# A fitted model's guesses for possibly hypothetical materials (not calculations)

When Rb4SeSO6 [Pbcm] is calculated with ML-HSE06, the estimated band gap is 5.65 eV. When amorphous Ge18Ag4Te61Si17 is calculated with ML-r2SCAN+rVV10 (remark: a learned potential made the glass), the density is 5.08 g/cm³. We ran ML-r2SCAN on PbLuFe3Si3O13 [P63] and found that its bulk modulus is 125 GPa. We ran ML-r2SCAN on the a-HfO2–crystalline Tc3Pb interface (remark: a learned potential made the glass; this method failed a lab check) and found that its effective work function is 4.29 eV.